monoclinic Bi6P2N (space group P2_1/c, no. 14) was studied in ML-HSE, where its predicted bandgap equals 0.00 eV.
Within ML-r²SCAN+U and HSE06, VFe2BiTe2O12 (space group P42nm) is found to have an optical permittivity ε_opt of 5.17.
Within ML-r²SCAN+rVV10, amorphous Ni82Bi18 oxide (remark: a learned potential made the glass) is found to have a per-atom formation energy of -1.34 eV/atom.
Within ML-r²SCAN+rVV10 with HSE06 band edges, I-43m Li3NbO4(100) on Pnma CaSc2O4(001) is found to have a valence band offset Ev(Li3NbO4) − Ev(CaSc2O4) of -0.77 eV.
amorphous Sn60Si40 was studied in ML-r²SCAN (remark: a learned potential made the glass), where its per-atom formation energy equals 0.26 eV/atom.
In(101) on La2SiO5(100) (X1 oxyorthosilicate structure) was studied in ML-r²SCAN+rVV10 with HSE06 band edges, where its barrier height ΦBn equals 2.25 eV.
Within ML-r²SCAN, Ta2MoIr (space group P-3) is found to have a predicted bandgap of 0.00 eV.
Zr4Pt (space group I4/mmm) was studied in ML-r²SCAN, where its plasma energy equals 4.23 eV.
a LaRh/amorphous ZrO2 gate stack was studied in ML-r²SCAN (remark: a learned potential made the glass; this method failed a lab check), where its Φm,eff equals 3.59 eV.
monoclinic SiBrF3 (space group P2_1, no. 4) was studied in ML-r²SCAN+rVV10, where its E_form equals -2.78 eV/atom.
Within ML-r²SCAN with hybrid band edges, amorphous GaScO3/MoS2 monolayer (remark: a learned potential made the glass; this method failed a lab check) is found to have a conduction-edge offset (barrier for electrons) of 1.72 eV.
Within ML-HSE, orthorhombic RuTa2O7F (space group Cmmm, no. 65) is found to have an optical permittivity ε_opt of 7.56.
monoclinic Pd7Se2(10-1) grown on cubic PtAl(100) was studied in ML-r²SCAN+rVV10 (remark: this method failed a lab check), where its ideal work of separation (W_sep) equals 2.76 J m⁻².
amorphous Zr63H26Ni11 at 2.079 g/cm³ was studied in ML-r²SCAN+rVV10 (remark: a learned potential made the glass), where its per-atom formation energy equals -0.26 eV/atom.
monoclinic RbNiUS4 (space group P2_1/m, no. 11) was studied in ML-r²SCAN, where its predicted bandgap equals 0.04 eV.
Within ML-r²SCAN+rVV10, Rb2Mg3S4 (space group Ibam) is found to have a predicted bandgap of 3.86 eV.